Crystal & Symmetry & System & Theory & E$_{vac}$ − E$_{F}$ [eV] \\
\hline
V19B5 & P2/m & (22-1) surface & ML-r2SCAN & 4.19 \\
In8Ge2Pt4Au & Pm-3m & (111) surface & ML-r2SCAN & 4.26 \\
orthorhombic ZnIn$_{2}$GaSn$_{2}$ & Ibam & (011)-oriented surface & ML-r2SCAN & 4.18 \\
orthorhombic V$_{16}$CoMo$_{12}$Ru$_{3}$ & Pmmm & (114)-oriented surface & ML-r2SCAN & 4.58 \\
tetragonal TiWN & P4/nmm & (111)-oriented surface & ML-r2SCAN+rVV10 & 3.91 \\
orthorhombic La$_{4}$MnSn$_{3}$ & Cmmm & (201)-oriented surface & ML-r2SCAN & 3.31 \\
monoclinic AgBiRuO$_{4}$ & P2$_{1}$ & (012)-oriented surface & ML-r2SCAN+rVV10 & 4.69 \\
orthorhombic CoCu$_{3}$Pt$_{9}$Au$_{3}$ & Imm2 & (100)-oriented surface & ML-r2SCAN+rVV10 & 5.41 \\